{"compound": "amorphous Si–B–Al–O–N (28.4 at.% Si, 6.9 at.% B, 3.1 at.% Al, 41.3 at.% O and 20.3 at.% N)", "method": "ML-r2SCAN+rVV10", "remark": "a learned potential made the glass", "volumetric mass density [g/cm^3]": 2.47}
{"compound": "amorphous Sb57Te33Se10", "method": "ML-r2SCAN+rVV10", "remark": "a learned potential made the glass", "volumetric mass density [g/cm^3]": 5.92}
{"compound": "amorphous Hf62Zr24Mg14 oxynitride with 16% N", "method": "ML-r2SCAN+rVV10", "remark": "a learned potential made the glass", "volumetric mass density [g/cm^3]": 8.02}
{"compound": "amorphous SnGeTeSe (atomic ratio Sn:Ge:Te:Se = 7:60:29:4)", "method": "ML-r2SCAN+rVV10", "remark": "a learned potential made the glass", "volumetric mass density [g/cm^3]": 5.50}